These notes report only estimates from a machine-learned model of what the named methods would give, not calculations or measurements. Some random noise has been added.

Note that the ML-HSE06 pair dissociation energy (energy needed to split the neutral pair into isolated neutral defects) for the first-neighbour pair formed by the As-on-O substitution and one Cd atom in place of a host Si atom in α-quartz SiO2 is 5.2 eV.
For an extra C atom between lattice sites at the interface of SiGe(001) with an overlayer of LuSi (CrB type) (remark: an idealized interface), ML-r2SCAN gives the segregation energy per atom (most stable interface position minus a position inside the semiconductor) as about -2.94 eV.
Based on ML-r2SCAN+rVV10, the relaxed work of separation for CuZn(110)/N-ended TaN(0001) (tungsten carbide structure) with Cl at an areal density of 7.4 nm^-2 between film and substrate (remark: this method has passed no lab check, and failed one on pairs that react) is estimated at 0.4 J/m².
ML-r2SCAN | an interface between Er3Si5 and Si(110) containing B substituting for Si (remark: an idealized interface) | bulk-to-interface transfer energy (dopant energy at the best interface site minus that in the semiconductor) | -0.7 eV
Based on ML-r2SCAN, the segregation energy per dopant atom for the Al_i defect at the junction of ZrGe (FeB type) and Ge(110) (remark: an idealized interface) is estimated at -2.2 eV.
For the nearest-neighbour configuration of the Y_Ge substitutional defect and F substituting for Si in SiGe (F-43m), the binding energy (energy released when two neutral defects form a neutral pair) expected from ML-HSE06 is about 3.5 eV.
At the ML-HSE06 level, the neutral-state binding energy for a pair of adjacent defects in Ge comprising Pd substituting for Ge and interstitial vanadium is about 2.0 eV.
System: S substituting for Si in the interfacial region of NbCr2 (relaxed from COD 1524739)/Si(111) (remark: an idealized interface); functional: ML-r2SCAN; bulk-to-interface segregation energy: -2.6 eV.
The ML-r2SCAN+rVV10 functional places the relaxed separation work (lower of the values for leaving the impurity on the film or on the substrate) for the interface between Cd(0001) and ZrO2(101) (tetragonal zirconia structure) containing S impurities at 2.2e14 cm⁻² (remark: this method failed a lab check: a work of adhesion's change between two substrates) at about 0.75 J/m².
